Estimated by a model fitted to DFT

α-quartz SiO2 [P3221], complex of Al substituting for Si and Y substituting for Si / ML-predicted HSE06 / binding energy (positive if they attract) (Al_Si(0) + Y_Si(0) → Al_Si–Y_Si(0)) 1.17 eV
4H-SiC [P63mc], P-on-Si substitution next to one Zn atom in place of a host Si atom / ML-predicted HSE06 / reaction energy gain for P_Si(+1) + Zn_Si(-1) → P_Si–Zn_Si(0) 0.62 eV
crystalline InGaZnO4, with Ga and Zn ordered in rows, single Na atom replacing Ga next to substitutional B on the Ga site / estimated HSE06 / pair binding energy (B_Ga(+1) + Na_Ga(0) → B_Ga–Na_Ga(+1)) 1 eV
zinc-blende GaAs, As_Ga-Li_i complex / surrogate HSE06 / binding energy of the pair in charge state +3 -0.71 eV
cubic Sc2O3, Hf on Sc's site next to a vacancy of Sc / ML-predicted HSE06 / energy released by the reaction Hf_Sc(+1) + v_Sc(0) → Hf_Sc–v_Sc(+1) 0.33 eV
Si2N2O [Cmc21], B_Si-Y_Si pair / ML-HSE06 / energy lowering upon pairing, B_Si(0) + Y_Si(0) → B_Si–Y_Si(0) 1.37 eV
zinc-blende ZnTe, Cu atom at an interstitial site beside a Zn vacancy / ML-predicted HSE06 / binding energy with pair and constituents neutral 2.66 eV
alpha-CaF2, As on F's site next to Ga on Ca's site / surrogate HSE06 / binding energy (positive if they attract) (As_F(+6) + Ga_Ca(+1) → As_F–Ga_Ca(+7)) -0.61 eV
bixbyite Y2O3, Si in place of one Y atom beside a Cl atom occupying an O site / ML-HSE06 / stabilization energy of the pair in Cl_O(-1) + Si_Y(-1) → Cl_O–Si_Y(-2) 1.78 eV
α-Al2O3 [R-3c], Li_Al-Si_O complex / estimated HSE06 / binding energy associated with Li_Al(0) + Si_O(+6) → Li_Al–Si_O(+6) 4.8 eV
HfZrO4 [Pc], Ca on Zr's site next to Na on Hf's site, an ordered alloy / ML-HSE06 / binding energy for E_F pinned at mid-gap -0.81 eV
monoclinic ZrO2, In on Zr's site next to Si on Zr's site / surrogate HSE06 / defect-pair binding energy for In_Zr(-1) + Si_Zr(0) → In_Zr–Si_Zr(-1) 0.37 eV